formula & space group & case & theory & result \\
\hline
Ti3Sn & Pm-3n & Sn and Ti on each other's sites, charge: 0 & ML-r2SCAN meta-GGA & defect formation energy E$_{form}$ of a closely spaced antisite pair 1.50 eV \\
V$_2$Al$_5$P$_3$O$_{20}$ & #9 & - & ML-r2SCAN meta-GGA & valence-band hole effective mass 7.3 m_0 \\